Neural-network predictions (not simulated directly):

ML-DFT (PBEsol) run on tetragonal GaIr₆W₄ [I4̄, #82] finished: bulk modulus K = 338 GPa
ML-GW (G0W0 from HSE06) run on rhombohedral Zn₃Ga₂S₆ [R3, #146] finished: estimated energy band gap = 3.83 eV
ML-r2SCAN+rVV10 run on amorphous Si₂₅Se₂₉Te₄₆ (remark: a learned potential made the glass) finished: density (d) = 4.23 g/cc
ML-r2SCAN+rVV10 run on monoclinic TiAuP(110) surface [Pm, #6] finished: work function Φ = 4.66 eV
ML-r2SCAN+rVV10 run on two-layer Mn₂Te₅ slab (remark: this method failed a lab check) finished: W_sep = 0.466 J m-2
ML-r2SCAN+rVV10 with HSE06 band edges run on Fm3̄m Ag(111)/P6₃/mmc CaIn₂P₂(0001) contact (remark: this method failed a lab check) finished: Schottky barrier to the conduction band = 1.20 eV
ML-r2SCAN meta-GGA run on orthorhombic Pd₆Hg₂Sb(001) surface [Cmmm, #65] finished: work function Φ = 4.60 eV
ML-r2SCAN, quasi-harmonic to first order run on orthorhombic Er₂SiO₄Te [Pbcm, #57] finished: direction-averaged linear expansion coefficient αL(300 K) computed with the r2SCAN functional = 9.7 ×10⁻⁶ K⁻¹
ML-r2SCAN with HSE06 band edges run on Si(110) contacted by Mg₂Y (remark: this method failed a lab check) finished: Schottky barrier to the conduction band = 0.35 eV
ML-r2SCAN meta-GGA run on Ca4SrO4 [I4mm] finished: bulk modulus K = 83 GPa
ML-r2SCAN with HSE06's shift run on amorphous Ca59La41 oxide (remark: a learned potential made the glass; this method failed a lab check) finished: estimated E_Tauc = 4.56 eV
ML-r2SCAN+rVV10 with HSE06 band edges run on Fd3̄m Si(100)/I4̄2d CdGeAs₂(101) heterojunction finished: valence band discontinuity ΔEv (positive if higher in Si) = -0.18 eV
ML-r2SCAN+rVV10 run on Im3̄m Ta(110) on Pnma Sb₂S₃(100) (remark: this method failed a lab check) finished: ideal work of separation = 3.29 J m-2
ML-HSE06+SOC run on interface of In₀.₇₅Al₀.₂₅As₀.₃₇₅Sb₀.₆₂₅ with In₀.₈₇₅Al₀.₁₂₅Sb, coherently strained to (001)-oriented InAs (remark: this method failed a lab check) finished: valence band discontinuity ΔEv (positive if higher in In₀.₇₅Al₀.₂₅As₀.₃₇₅Sb₀.₆₂₅) = -0.39 eV
ML-r2SCAN meta-GGA run on K3Nb3O6(BO3)2 [P-62m] (remark: without LO-TO splitting) finished: maximum zone-center phonon frequency (no LO-TO splitting) = 1333 cm-1
ML-r2SCAN meta-GGA run on tetragonal Cu₂ZnGeSe₄(001) surface [I4̄2m, #121] finished: ionization energy = 4.82 eV
ML-r2SCAN meta-GGA run on orthorhombic I₂V₃Si₄ [Pnma, #62] finished: formation energy = -0.32 eV/atom
ML-r2SCAN+rVV10 with HSE06 band edges run on P6₃/mmc LaSeF(0001)/Pnnm InS(101) heterojunction finished: valence band discontinuity ΔEv (positive if higher in LaSeF) = -0.23 eV
ML-r2SCAN+rVV10 run on Imma SiB₃(110) on P4̄m2 AlGaAs₂(112) [zincblende (110)] (remark: this method failed a lab check) finished: ideal work of separation = 1.84 J m-2
ML-r2SCAN meta-GGA run on YAu3B2 [P6/mmm] finished: formation energy = -0.23 eV/atom
ML-HSE06 hybrid DFT run on rhombohedral Ba₃LaScS₆ [R3̄c, #167] finished: estimated energy band gap = 3.15 eV
ML-r2SCAN meta-GGA run on a-SiO₂/a-HfO₂ interface with Ba–Ta oxide interlayer (cation ratio 75:25) (remark: a learned potential made the glass; this method failed a lab check; the HfO2 is largely crystalline) finished: shift in threshold voltage = -1.123 V
ML-r2SCAN+rVV10 run on orthorhombic La₄Sc₇InTe₁₆ [Amm2, #38] finished: modulus of elasticity in shear = 24.3 GPa
ML-r2SCAN+rVV10 run on amorphous Nb58In34Si8 oxide (remark: a learned potential made the glass) finished: density (d) = 5.02 g/cc
ML-r2SCAN meta-GGA run on Rh, S as a dilute alloying solute finished: ΔH_sol (elemental solute reference) = 1.07 eV
ML-r2SCAN meta-GGA run on hexagonal Ba₂LaHf₄SnN₉ [P6₃mc, #186] (remark: without LO-TO splitting) finished: maximum zone-center phonon frequency (no LO-TO splitting) = 720 cm-1
ML-r2SCAN+rVV10 run on NbC(100)/GeS monolayer junction finished: unrelaxed W_sep = 0.83 J m-2
ML-r2SCAN+rVV10 run on BeAl2Ge2As4 [P21/c], neutral Be vacancy, Be-rich finished: formation energy = 1.98 eV
ML-r2SCAN meta-GGA run on orthorhombic Li₂CdGeO₄ [Pmn2₁, #31] finished: mean κ_lat at room temperature with no phonon–isotope scattering (r2SCAN phonon BTE) = 7.2 W/(m·K)
ML-r2SCAN meta-GGA run on monoclinic NaLa₂NbO₆ [P2₁/c, #14] (remark: without LO-TO splitting) finished: maximum zone-center phonon frequency (no LO-TO splitting) = 718 cm-1
ML-r2SCAN meta-GGA run on orthorhombic Mn₂Al₁₅V₃₆Zn₂₄Rh₃ [Pmmm, #47] finished: modulus of elasticity in shear = 75 GPa
ML-r2SCAN meta-GGA run on tetragonal NiRhGa₂(104) surface [P4/mmm, #123] finished: surface energy σ = 1.20 J m-2